## La4Rh3Ga (Pmm2)
ML-r2SCAN meta-GGA results
minimum plasma frequency: 2.24 eV